Neural-network predictions (not first-principles results).

Q: What does ML-r²SCAN+rVV10 give for a (0001)-oriented trigonal BrCrS surface (space group P-3m1, No. 164)?
A: The surface energy is 0.13 J/m².

Task: estimate the ML-r²SCAN result for a (1 0 2)-oriented tetragonal Ag₅RuY surface (space group P4/mmm, No. 123).
Answer: surface energy 1.14 J/m²

Task: estimate the ML-r²SCAN+rVV10 result for the (211) surface of Ba2InSbO6 (space group Fm-3m).
Answer: surface energy 1.63 J/m²

Q: What does ML-r²SCAN+U give for the (100) surface of BiTlF4 (space group Cmc21)?
A: The surface energy is 0.21 J/m².

Task: estimate the ML-r²SCAN result for the (20-1) surface of Ba2NiCa2Si2N6 (space group C2/c).
Answer: surface energy 0.84 J/m²

Task: estimate the ML-r²SCAN+rVV10 result for the (10-10) surface of Li4Sn3Ge9Te16 (space group P-62m).
Answer: surface energy 0.35 J/m²

Task: estimate the ML-r²SCAN result for a (1 0 0)-oriented triclinic C₉H₁₁NOS surface (space group P-1, No. 2).
Answer: surface energy 0.06 J/m²

Q: What does ML-r²SCAN+rVV10 give for a (11-26)-oriented rhombohedral CaCl₈Mn₃ surface (space group R-3m, No. 166)?
A: The surface energy is 0.33 J/m².

Q: What does ML-r²SCAN+rVV10 give for a (11-20)-oriented trigonal As₂Cd₂KLi surface (space group P-3m1, No. 164)?
A: The surface energy is 0.62 J/m².

Task: estimate the ML-r²SCAN+U result for a (0 1 0)-oriented triclinic Al₄Mg₃O₂₄V₆ surface (space group P-1, No. 2).
Answer: surface energy 0.82 J/m²

Q: What does ML-r²SCAN give for the (011) surface of InAlSnO5 (space group Pnma)?
A: The surface energy is 1.09 J/m².

Task: estimate the ML-r²SCAN result for a (0 0 1)-oriented triclinic Tl₂La₄O₅(OH)₄·H₂O surface (space group P-1, No. 2).
Answer: surface energy 0.21 J/m²

Task: estimate the ML-r²SCAN+rVV10 result for a (1 0 0)-oriented orthorhombic Bi₄La₃Y surface (space group Cmmm, No. 65).
Answer: surface energy 0.66 J/m²

Task: estimate the ML-r²SCAN result for the (101) surface of PrNi4Sn2 (space group I4/mcm).
Answer: surface energy 1.33 J/m²

Task: estimate the ML-r²SCAN result for a (1 1 0)-oriented orthorhombic Ga₂GeMgP₄ surface (space group Pmn2₁, No. 31).
Answer: surface energy 0.71 J/m²

Q: What does ML-r²SCAN give for the (001) surface of HfNbNi2 (space group Pm)?
A: The surface energy is 2.20 J/m².

Task: estimate the ML-r²SCAN result for a (0 0 1)-oriented inverse spinel Co₂MgO₄ surface (space group Imma, No. 74).
Answer: surface energy 1.69 J/m²

Q: What does ML-r²SCAN give for a (0 1 3)-oriented orthorhombic Ca₂Si₃Zn surface (space group Pmma, No. 51)?
A: The surface energy is 0.85 J/m².

Task: estimate the ML-r²SCAN result for the (001) surface of InGe3N5 (space group P21/c).
Answer: surface energy 1.37 J/m²

Q: What does ML-r²SCAN give for a (1 1 0)-oriented cubic CoTa surface (space group Pm-3m, No. 221)?
A: The surface energy is 2.58 J/m².

Task: estimate the ML-r²SCAN result for a (1 0 1)-oriented tetragonal CuIr₂O₆ surface (space group P4₂/mnm, No. 136).
Answer: surface energy 1.53 J/m²

Q: What does ML-r²SCAN+rVV10 give for a (10-11)-oriented rhombohedral PdS₄Sn surface (space group R-3m, No. 166)?
A: The surface energy is 0.63 J/m².

Task: estimate the ML-r²SCAN result for the (101) surface of Cs6SnCuSb4 (space group P21/m).
Answer: surface energy 0.16 J/m²

Task: estimate the ML-r²SCAN result for a (0 0 1)-oriented monoclinic IrP₅ surface (space group C2/m, No. 12).
Answer: surface energy 1.04 J/m²